These calculated values have been blurred a little, so none is exact

Task: estimate the approximate hybrid DFT (HSE06) result for F$_{\mathrm{O}}$–Zr$_{\mathrm{Al}}$ in alpha-Al$_2$O$_3$.
Answer: (-/2-) defect level above the top of the valence band 7.23 eV

Q: What does approximate hybrid DFT (HSE06) give for B$_{\mathrm{Si}}$–K$_{\mathrm{i}}$ in alpha-quartz SiO$_2$?
A: The (+/0) defect level above the top of the valence band is 1.54 eV.

Q: What does approximate hybrid DFT (HSE06) give for C on O's site next to Si on Hf's site in HfZrO4 (Pc) (an ordered alloy) (remark: the host may rearrange around C_O–Si_Hf(+6); C_O–Si_Hf(+6) may not be converged)?
A: The (6+/4+) defect level above the top of the valence band is 1.59 eV.

Task: estimate the approximate hybrid DFT (HSE06) result for Mg$_{\mathrm{Hf}}$–Si$_{\mathrm{Hf}}$ in baddeleyite-type HfO$_2$ (remark: the host may rearrange around Mg_Hf–Si_Hf(0)).
Answer: (0/2-) defect level above the top of the valence band 1.81 eV